Surrogate-model predictions

| Compound | Symmetry | System | Theory | Remark | Acceptor level (0/-1) above Ev [eV] |
|---|---|---|---|---|---|
| α-aluminum(III) oxide | R-3c | F–Ni defect pair (F_i–Ni_i) | estimated HSE06 | shallow levels aren't counted | 4.85 |